Estimates for ideal, clean interfaces

{"formula": "I4/mmm MoSi2(101) on Fm-3m YSe(100)", "xc": "ML-estimated r2SCAN+rVV10", "interfacial work of separation [J/m2]": 2.16}